These calculated values have been blurred a little, so none is exact.

Turning to Be on Ga's site next to Zn on Ga's site in CuAu-I ordered InGaAs2 (P-4m2, an ordered alloy), the approximate r²SCAN E(d = 5.92 Å) − E(nearest pair) for q = -2 (lowest found) amounts to about -0.01 eV.
Note on S on N's site next to Zn on Ga's site in wurtzite GaN (P63mc): E(d = 3.23 Å) − E(nearest pair) for q = 0 (lowest found) with approximate r²SCAN is 0.3 eV.
The entry for a Si_Ga-P_N pair in wurtzite GaN records the approximate r²SCAN E(d = 3.74 Å) − E(nearest pair) for q = +1 (lowest found) as 0.03 eV.
The entry for a V_Ge-F_O pair in rutile GeO2 (P4_2/mnm, no. 136) (remark: F_O–v_Ge can rearrange into a lower defect) records the approximate r²SCAN E(d = 3.93 Å) − E(nearest pair) for q = -3 (lowest found) as about 1.62 eV.
Evaluating the E(d = 3.45 Å) − E(nearest pair) for q = -1 (lowest found) for a Si_Ge-N_O pair in rutile GeO2 with approximate r²SCAN gives about -0.24 eV.
The approximate r²SCAN prediction for the E(d = 5.55 Å) − E(nearest pair) for q = 0 (lowest found) of C on Si's site next to C on Si's site in zinc-blende SiGe (F-43m, an ordered alloy) (remark: C_Si–C_Si can rearrange into a lower defect) is about 0.1 eV.
In approximate r²SCAN, the E(d = 3.65 Å) − E(nearest pair) for q = +1 (lowest found) associated with a Ti_Ga-S_O pair in β-Ga2O3 is about -0.2 eV.
Approximate r²SCAN E(d = 3.85 Å) − E(nearest pair) for q = -2 (lowest found) for Ca on Al's site next to Zn on Al's site in α-Al2O3 (R-3c): about -0.11 eV.
